Estimated by a model fitted to DFT

{"compound": "4H-CSi", "space_group": "P6_3mc, no. 186", "system": "boron-sodium pair (BSi–NaC)", "method": "estimated HSE06 hybrid DFT", "complex binding energy (neutral pair from neutral constituents, positive = bound) [eV]": 3.38}
{"compound": "monoclinic HfO2", "space_group": "P2_1/c, no. 14", "system": "lithium-nitrogen pair (Li_i–N_i)", "method": "ML-HSE06 hybrid DFT", "complex binding energy (Li_i⁺¹ + N_i⁻¹ → (Li_i–N_i)⁰, positive = bound) [eV]": 0.64}
{"compound": "SrTiO3", "space_group": "I4/mcm", "system": "Cl migration by the vacancy mechanism, tetragonal, on O's site, paired with a vacancy of O, charge +1", "method": "estimated HSE06 hybrid DFT", "migration barrier [eV]": 2.19}
{"compound": "β-Ga2O3", "system": "vanadium diffusing interstitially, 5+ charge state", "method": "ML-predicted r2SCAN meta-GGA", "migration barrier [eV]": 1.13}
{"compound": "zincblende SeZn", "system": "gallium-vacancy pair (GaSe–VZn)", "method": "ML-HSE06 hybrid DFT", "remark": "shallow levels aren't counted", "trap level Et − Ev (-1/+1) [eV]": 1.22}
{"compound": "wurtzite AlN", "system": "antimony diffusing interstitially, 3+ charge state", "method": "ML-predicted r2SCAN meta-GGA", "migration barrier [eV]": 1.99}
{"compound": "α-Al2O3", "space_group": "R-3c", "system": "Fe on Al's site next to Ga on O's site", "method": "ML-estimated HSE06 hybrid DFT", "complex binding energy (Fe_Al⁰ + Ga_O⁺² → (Fe_Al–Ga_O)⁺², positive = bound) [eV]": 2}
{"compound": "sinoite (N2OSi2)", "system": "indium-nitrogen pair (In_Si–N_i)", "method": "ML-HSE06 hybrid DFT", "remark": "shallow levels aren't counted", "trap depth Ec − Et (-4/-2) [eV]": 1.35}
{"compound": "zincblende AsGa", "system": "diffusion of arsenic-site chlorine via arsenic vacancies, 1- charge state", "method": "ML-predicted r2SCAN meta-GGA", "migration barrier [eV]": 2.71}
{"compound": "wurtzite BeO", "system": "copper diffusing interstitially, 2+ charge state", "method": "surrogate r2SCAN meta-GGA", "migration barrier [eV]": 0.97}
{"compound": "diamond cubic Si", "space_group": "Fd-3m", "system": "Pt on Si's site next to interstitial vanadium (V, which isn't a vacancy)", "method": "ML-estimated HSE06 hybrid DFT", "complex binding energy (neutral pair from neutral constituents, positive = bound) [eV]": 1.6}
{"compound": "monoclinic ZrO2", "space_group": "P21/c", "system": "S on O's site next to Ta on Zr's site", "method": "ML-HSE06 hybrid DFT", "remark": "shallow levels aren't counted", "trap depth Ec − Et (-1/0) [eV]": 0.3}
{"compound": "zincblende CdTe", "system": "hafnium diffusing interstitially, 2+ charge state", "method": "ML-r2SCAN meta-GGA", "migration barrier [eV]": 1.25}
{"compound": "wurtzite GaN", "space_group": "P6_3mc, no. 186", "system": "indium-vacancy pair (InGa–VGa)", "method": "ML-predicted HSE06 hybrid DFT", "complex binding energy (In_Ga⁰ + V_Ga⁺¹ → (In_Ga–V_Ga)⁺¹, positive = bound) [eV]": 0.08}
{"compound": "rutile O2Sn", "system": "molybdenum-zinc pair (MoSn–ZnSn)", "method": "surrogate HSE06 hybrid DFT", "complex binding energy (Mo_Sn⁺² + Zn_Sn⁻² → (Mo_Sn–Zn_Sn)⁰, positive = bound) [eV]": 2.22}
{"compound": "periclase (MgO)", "system": "calcium-hydrogen pair (Ca_Mg–H_i)", "method": "estimated HSE06 hybrid DFT", "complex binding energy (neutral pair from neutral constituents, positive = bound) [eV]": 0.12}
{"compound": "cubic AsB", "system": "potassium-lithium pair (K_B–Li_i)", "method": "estimated HSE06 hybrid DFT", "complex binding energy (K_B⁻¹ + Li_i⁺¹ → (K_B–Li_i)⁰, positive = bound) [eV]": 1.23}
{"compound": "zincblende TeZn", "system": "molybdenum-nitrogen pair (MoZn–NTe)", "method": "ML-estimated HSE06 hybrid DFT", "complex binding energy (neutral pair from neutral constituents, positive = bound) [eV]": 1.41}
{"compound": "rocksalt NZr", "system": "diffusion of nitrogen-site gallium via nitrogen vacancies", "method": "ML-predicted r2SCAN meta-GGA", "migration barrier [eV]": 4.29}
{"compound": "rutile GeO2", "space_group": "P42/mnm", "system": "C on Ge's site next to interstitial K", "method": "ML-estimated HSE06 hybrid DFT", "remark": "shallow levels aren't counted", "trap level Et − Ev (+1/+2) [eV]": 0.08}
{"compound": "hexagonal La2O3", "space_group": "P-3m1, no. 164", "system": "chlorine-tantalum pair (ClO–TaLa)", "method": "surrogate HSE06 hybrid DFT", "complex binding energy (Cl_O⁻¹ + Ta_La⁻² → (Cl_O–Ta_La)⁻³, positive = bound) [eV]": 1.06}
{"compound": "bixbyite In2O3", "space_group": "Ia-3", "system": "Ge on In's site next to S on O's site", "method": "estimated HSE06 hybrid DFT", "complex binding energy (Fermi level in the middle of the gap, positive = bound) [eV]": -0.08}
{"compound": "h-BN", "space_group": "P6_3/mmc, no. 194", "system": "titanium-copper pair (Ti_B–Cu_i)", "method": "ML-estimated HSE06 hybrid DFT", "remark": "shallow levels aren't counted", "trap level Et − Ev (-1/0) [eV]": 4.85}
{"compound": "ZB InP", "system": "silver-iron pair (AgIn–FeIn)", "method": "ML-HSE06 hybrid DFT", "complex binding energy (Ag_In⁰ + Fe_In⁰ → (Ag_In–Fe_In)⁰, positive = bound) [eV]": 0.22}